Estimated by a model fitted to DFT

monoclinic Pt3Si(11-1) covered by fcc aluminum(100) by estimated r²SCAN+rVV10 -> work of separation 3.8 J m⁻²
cubic lithium selenide (111) covered by tetragonal hafnium oxide (100) by estimated r²SCAN+rVV10 -> work of separation 1.4 J m⁻²
hexagonal dysprosium(0001) covered by cubic niobium-tin(100) by estimated r²SCAN+rVV10 -> work of separation 3 J m⁻²
Fd-3m ZrW2(110) on Cmcm Pd3S(001) by estimated r²SCAN+rVV10 -> work of separation 5 J m⁻²
orthorhombic LaOS(111) covered by cubic FeCo(110) by estimated r²SCAN+rVV10 (remark: this method failed a lab check: work of separation) -> work of separation 1.3 J m⁻²
tetragonal Sr2ZnN2(110) covered by orthorhombic Pd7Se4(110) by estimated r²SCAN+rVV10 (remark: this method failed a lab check: work of separation) -> work of separation 1.6 J m⁻²
hexagonal niobium diselenide (0001) covered by trigonal silicon ditelluride (10-10) by estimated r²SCAN+rVV10 -> work of separation 0.3 J m⁻²
Fm-3m Li2Te(110) on Fm-3m BaO(100) by estimated r²SCAN+rVV10 -> work of separation 0.5 J m⁻²
Pnma NiSi(011) on Im-3m Nb(100) by estimated r²SCAN+rVV10 -> work of separation 4.3 J m⁻²
Pna21 CdP2(100) on Cmc21 Ca3Ti2O7(100) by estimated r²SCAN+rVV10 -> work of separation 0.8 J m⁻²
trigonal AgScSe2(0001) covered by trigonal InSiTe3(0001) by estimated r²SCAN+rVV10 -> work of separation 0.7 J m⁻²
titanium(0001)/aluminum nitride (11−20) (wurtzite structure) interface by estimated r²SCAN+rVV10 (remark: this method failed its lab check) -> work of separation 3 J m⁻²
bcc potassium(110) covered by B2 TbMg(110) by estimated r²SCAN+rVV10 -> work of separation 0.6 J m⁻²
tetragonal yttrium pyrogermanate (001) covered by tetragonal pentamolybdenum trisilicide (100) by estimated r²SCAN+rVV10 (remark: this method failed a lab check: work of separation) -> work of separation 1.6 J m⁻²
P6/mmm SrAg5(10-10) on I4/mmm CaO2(001) by estimated r²SCAN+rVV10 (remark: this method failed a lab check: work of separation) -> work of separation 2.8 J m⁻²
tetragonal germanium dioxide (110) covered by hexagonal titanium diboride (10-12) by estimated r²SCAN+rVV10 (remark: this method failed a lab check: work of separation) -> work of separation 3.8 J m⁻²
orthorhombic Ge2ON2(110) covered by tantalum nitride (10-11) [P-6m2] by estimated r²SCAN+rVV10 (remark: this method failed a lab check: work of separation) -> work of separation 3.2 J m⁻²
Fm-3m NaCl(100) on C2/c Ta2O5(110) by estimated r²SCAN+rVV10 -> work of separation 0.6 J m⁻²
I4/mcm Co2B(101) on I4/mcm Mo5Si3(100) by estimated r²SCAN+rVV10 -> work of separation 4.7 J m⁻²
AlB2-type yttrium disilicide (11-20) covered by orthorhombic Ti9Se2(010) by estimated r²SCAN+rVV10 -> work of separation 1.9 J m⁻²